Machine-learning estimates, not calculations

1. o-HfO2 (Pca21), Mo_Hf substitutional defect next to Ta on the Hf sublattice: ML-estimated HSE06 reaction energy gain for Mo_Hf(-1) + Ta_Hf(+1) → Mo_Hf–Ta_Hf(0) 0.36 eV
2. wurtzite GaN, W-on-Ga substitution as a nearest neighbour of the Be interstitial: estimated HSE06 binding energy (positive if they attract) (W_Ga(+3) + Be_i(+2) → W_Ga–Be_i(+5)) -2.45 eV